{"formula": "Ba2OSe", "sg": "P4/nmm", "xc": "ML-DFT-HSE06", "high-frequency relative permittivity": 4.31}